# Properties predicted by machine learning for known or invented materials (not first-principles results)

At the ML-r2SCAN level, Nb2WGa2 (Pm) shows an abs. cross section per particle volume (small sphere in water, 700–1350 nm) of 4.38 μm²/μm³. According to ML-r2SCAN, CaIn<sub>2</sub>GaN (P4/mmm) has an abs. cross section per particle volume (small sphere in water, 700–1350 nm) of 3.94 μm²/μm³.